Estimated by a model fitted to DFT

{"compound": "TiRe(111) [Pm-3m] deposited on HoHg(111) [Pm-3m]", "method": "estimated r2SCAN+rVV10", "work of separation (WoS) [J m-2]": 3.42}
{"compound": "ZrN(100) [Fm-3m] deposited on VP(10-10) [P63/mmc]", "method": "estimated r2SCAN+rVV10", "work of separation (WoS) [J m-2]": 2.11}
{"compound": "Ta(100) [Im-3m] deposited on SnTe(110) [Fm-3m]", "method": "estimated r2SCAN+rVV10", "remark": "this method failed a lab check: work of separation", "work of separation (WoS) [J m-2]": 2.32}
{"compound": "MoSi2(110) [I4/mmm] deposited on Li3As(10-10) [P63/mmc]", "method": "estimated r2SCAN+rVV10", "remark": "this method failed a lab check: work of separation", "work of separation (WoS) [J m-2]": 1.34}
{"compound": "C2/m TaSb2(001) on I4/mcm Ba3SiO5(110)", "method": "estimated r2SCAN+rVV10", "remark": "this method failed a lab check: work of separation", "work of separation (WoS) [J m-2]": 1.89}
{"compound": "Pm-3m LaSn3(100) on P6/mmm VB2(10-12)", "method": "estimated r2SCAN+rVV10", "work of separation (WoS) [J m-2]": 2.61}
{"compound": "Nb4O5(201) [P42/nmc] deposited on InGaO3(0001) [P63/mmc]", "method": "estimated r2SCAN+rVV10", "remark": "this method failed a lab check: work of separation", "work of separation (WoS) [J m-2]": 2.01}
{"compound": "Pd(111) on TaN-ended TaN(0001) (ε-TaN structure)", "method": "estimated r2SCAN+rVV10", "remark": "this method has passed no lab check, and failed one on pairs that react", "interfacial cleavage energy [J m-2]": 2.49}